Rough figures, taken from calculations and perturbed at random.

For cubic HfPdSn (110) on top of tetragonal CdZnTe2 (100) [zincblende (110)], the approximate r2SCAN+rVV10 work of separation is about 1.62 J/m².
The approximate r2SCAN+rVV10 number for the work of separation of cubic AuZn (110) on top of cubic Dy2O3 (110) (remark: this method failed a lab check: work of separation) is 1.5 J/m².
Approximate r2SCAN+rVV10 predicts the work of separation for Fm-3m PtIn2(111) on P-6m2 WC(10-11) to be 2.86 J/m².
The value we adopt for the approximate r2SCAN+rVV10 work of separation of tetragonal Cu2CdSnS4 (001) on top of cubic LaN (100) is 0.57 J/m².
For Li (110) in contact with N-terminated ε-Fe2N-structured Ta2N (0001), we find the approximate r2SCAN+rVV10 work of separation to be about 2.20 J/m².
[approximate r2SCAN+rVV10] The work of separation for W (110) in contact with Al-terminated 211 MAX-structured Ti2AlN (0001) is 5.1 J/m².
Approximate r2SCAN+rVV10 | Al(111) on Pt2Si(101) (ThH2 structure) (remark: this method failed its lab check) | work of separation | 2.4 J/m²
Turning to cubic ZrB12 (110) on top of cubic GaSb (110) (remark: this method failed a lab check: work of separation), the approximate r2SCAN+rVV10 work of separation amounts to 1.7 J/m².
With approximate r2SCAN+rVV10, the work of separation for orthorhombic BaH2 (100) on top of cubic BaTe (100) is about 0.5 J/m².
Next is CuPd (110) in contact with HfO2 (−111) (baddeleyite type) (remark: this method failed a lab check: a work of adhesion's change between two substrates), where approximate r2SCAN+rVV10 puts the work of separation at about 0.90 J/m².
With exchange and correlation described by approximate r2SCAN+rVV10, the work of separation for P63/mmc Zn(0001) on R-3m KNdS2(10-14) (remark: this method failed a lab check: work of separation) is 1.0 J/m².
Result for R-3m RbPrSe2(10-11) on Pna21 MgGeN2(100), approximate r2SCAN+rVV10 level, work of separation: 0.89 J/m².
Checked the approximate r2SCAN+rVV10 work of separation for C15 ScNi2 (111) on top of hexagonal Tc (0001) and got about 4.60 J/m².
Within the approximate r2SCAN+rVV10 approximation, the work of separation for hexagonal Nb5N6 (0001) on top of trigonal Co2AlSi2 (0001) takes the value 2.1 J/m².
When rock-salt ThP (100) on top of bcc Cr (100) is treated with approximate r2SCAN+rVV10, the work of separation is 2.24 J/m².
The predicted work of separation for Mo(110) on YTaO4(−111) (M′-fergusonite structure) (remark: this method failed a lab check: a work of adhesion's change between two substrates), using approximate r2SCAN+rVV10, is about 2.13 J/m².
For R-3m RbErO2(0001) on Imma Ca3GeO(110), approximate r2SCAN+rVV10 gives the work of separation as about 0.81 J/m².
